# ML estimates for real and hypothetical materials

Task: estimate the ML-r2SCAN result for a neutral N vacancy (V_N) in orthorhombic Ba5Al2Si2N8 (#60) (at the N-rich extreme).
Answer: E_f 3.75 eV

Task: estimate the ML-r2SCAN+rVV10 result for a neutral W vacancy (V_W) in hexagonal WSeS (#186) (at the W-rich extreme).
Answer: E_f 6.07 eV

Task: estimate the ML-r2SCAN result for a neutral Ni vacancy (V_Ni) in orthorhombic scandium nickel germanide ScNiGe (#62) (at the Ni-rich extreme).
Answer: E_f 1.53 eV

Q: What does ML-r2SCAN+rVV10 give for a neutral S vacancy (V_S) in orthorhombic Pb5SeS4 (#36) (at the S-rich extreme)?
A: The E_f is 2.32 eV.

Q: What does ML-r2SCAN give for a neutral Ca vacancy (V_Ca) in triclinic calcium osmium nitride Ca4OsN4 (#2) (at the Ca-rich extreme)?
A: The E_f is 3.46 eV.

Q: What does ML-r2SCAN give for a neutral N vacancy (V_N) in orthorhombic hafnium nitride Hf2N (#58) (at the N-rich extreme)?
A: The E_f is 4.18 eV.

Q: What does ML-r2SCAN+U give for a neutral O vacancy (V_O) in monoclinic lithium nickel gallium oxide LiNi3GaO5 (#12) (at the O-rich extreme)?
A: The E_f is 4.78 eV.

Q: What does ML-r2SCAN give for a neutral La vacancy (V_La) in trigonal intermetallic La2Ag4Ga3Al (#143) (at the La-rich extreme)?
A: The E_f is 4.02 eV.

Q: What does ML-r2SCAN give for a neutral O vacancy (V_O) in monoclinic NaLa(SeO3)2 (#14) (at the O-rich extreme)?
A: The E_f is 2.68 eV.

Q: What does ML-r2SCAN give for a neutral O vacancy (V_O) in triclinic Ba2Sc6Sn6Te3O23 (#2) (at the O-rich extreme)?
A: The E_f is 3.48 eV.

Task: estimate the ML-r2SCAN result for a neutral O vacancy in Mg3Sc4O8 (R-3m) (O-rich).
Answer: E_f 6.66 eV

Q: What does ML-r2SCAN give for a neutral Cu vacancy (V_Cu) in monoclinic yttrium copper carbide Y6Cu2C (#14) (at the Cu-rich extreme)?
A: The E_f is 1.01 eV.